Task: estimate the ML-HSE result for monoclinic C10H20Cl2N4Hf in #14.
Answer: estimated energy gap 5.14 eV

Task: estimate the ML-r²SCAN result for rhombohedral SrZn(CO3)2(10-11) in #148.
Answer: valence band maximum below the vacuum level 6.31 eV

Q: What does ML-HSE06 + SOC give for ZnSe/In0.8125Ga0.1875As, strained to GaAs (001) (remark: this method failed a lab check)?
A: The CBO (second layer relative to the first layer) is -0.71 eV.

Task: estimate the ML model of a dielectric-dependent hybrid + SOC result for BaZr0.25Ge0.75O3/K0.5Na0.5Ta0.25Nb0.75O3, strained to PbSnO3 (001) (remark: this method failed a lab check).
Answer: VBO (first layer relative to the second layer) -0.09 eV

Q: What does ML-r2SCAN+rVV10 with HSE06 band edges give for HfN (100) deposited on trigonal NiBr2 (0001) (remark: this method failed a lab check)?
A: The electron injection barrier is 1.06 eV.

Q: What does ML-r²SCAN give for tetragonal YSc3Mn4CoSi3 in #123?
A: The intraband plasma frequency is 1.96 eV.

Q: What does ML-r2SCAN+rVV10 give for BaCu2O2 (100)/Cu (111) (remark: this method failed a lab check)?
A: The work of interfacial separation is 1.58 J m⁻².

Task: estimate the ML-HSE result for an As_S center in tetragonal silicon disulfide in #137 (remark: further charges may be stable).
Answer: trap level E_t − E_v (-/0) 1.80 eV

Task: estimate the ML-r2SCAN with HSE06 band edges result for an YB2/InAlP2 (001) Schottky junction (remark: this method failed a lab check).
Answer: electron injection barrier 0.91 eV

Q: What does ML-r2SCAN+rVV10 give for monoclinic AcSbSe3 in #11?
A: The average electron effective mass is 0.35 m0.

Q: What does an ML model of a learned potential give for Al18.4Si12.5Mg8.2O60.9 glass?
A: The density is 2.65 g cm⁻³.

Q: What does ML-r2SCAN and r2SCAN+rVV10 give for monoclinic Ba2Al2Se5 in #14?
A: The static relative permittivity is 10.9.

Task: estimate the ML-r2SCAN+rVV10 result for Ti5Si3 (10−10) with an In (101) overlayer (remark: this method failed a lab check).
Answer: work of separation (WoS) 1.97 J m⁻²

Task: estimate the ML-HSE06+D3 result for rhombohedral Sb2TeSe2 in #166.
Answer: estimated energy gap 0.59 eV

Task: estimate the ML-r²SCAN result for amorphous Co41Ni20Fe11P28 (remark: a learned potential made the glass).
Answer: density 7.64 g cm⁻³

Task: estimate the ML-r²SCAN result for Co and Sb on each other's sites in Ca2Th2Co3Re2B4Sb3 in P-1 (charge: 0).
Answer: total energy change on exchanging the positions of two nearby atoms 3.08 eV

Q: What does ML-r²SCAN give for the (011) surface of NbCo2B4 in Immm?
A: The WF is 4.49 eV.

Q: What does ML-r²SCAN give for tetragonal Co8Cu31Ni4Ag in #123?
A: The enthalpy of formation is 0.07 eV atom⁻¹.

Q: What does ML-r2SCAN+rVV10 give for Si(SO4)2 in C2/m (at 300 K)?
A: The lattice thermal conductivity κ_pure of isotopically pure material is 6.2 W/m·K.

Task: estimate the ML-r2SCAN+rVV10 with HSE06 band edges result for VTc (100) deposited on trigonal SiO2 (01-11) (remark: this method failed a lab check).
Answer: electron injection barrier 2.71 eV

Q: What does ML-GGA-PBEsol give for monoclinic Li4GaOsO6 in #5?
A: The bulk elastic modulus is 111 GPa.

Task: estimate the ML-DD-RSH-CAM result for S on O's site in B2O3 in Cmc21 (remark: further charges may be stable).
Answer: trap level E_t − E_v (0/+) 3.31 eV

Q: What does ML-r²SCAN give for ZrMn4Al8Fe3Rh16 in P4/mmm?
A: The estimated energy gap is 0.00 eV.

Q: What does an ML model of the study of a defect (r2SCAN, against HSE06's band edges) give for a Li_i center in cubic Hf3MgZr9O25 in #215 (remark: further charges may be stable)?
A: The defect formation energy E_f (E_F at midgap, most favorable chemical potentials) is -0.24 eV.

Q: What does ML-r²SCAN give for monoclinic La6BiP2Se3 in #12?
A: The shear elastic modulus is 39.3 GPa.

Q: What does ML-HSE give for AsTeSe glass (atomic ratio As:Te:Se = 24:61:15) (remark: a learned potential made the glass)?
A: The estimated E_gap (excl. tail states) is 1.35 eV.

Task: estimate the ML-r2SCAN+rVV10 result for CsAuCl3 (001)/Cu (110), lattice match 4 (remark: this method failed a lab check).
Answer: work of interfacial separation 0.98 J m⁻²

Q: What does ML-r²SCAN give for monoclinic Mg2Si5N8(100) in #11?
A: The valence band maximum below the vacuum level is 5.01 eV.

Task: estimate the ML-r²SCAN result for the interchange of one Cu atom and one Se atom in krutaite (copper diselenide) (charge: 0).
Answer: total energy change on exchanging the positions of two nearby atoms 1.87 eV

Task: estimate the ML-r2SCAN+U result for Cr3B7O13Cl in F-43c (at 300 K).
Answer: lattice thermal conductivity κ_pure of isotopically pure material 4.2 W/m·K

Q: What does ML-r2SCAN+D3 give for GeAsSe glass (atomic ratio Ge:As:Se = 41:23:36) (remark: a learned potential made the glass)?
A: The form. energy is -0.04 eV atom⁻¹.

Task: estimate the ML-r²SCAN result for a V_Cu (q = 0) center in tetragonal MgZnCu2Ge2 in #129 (Cu-rich).
Answer: formation energy E_f 0.53 eV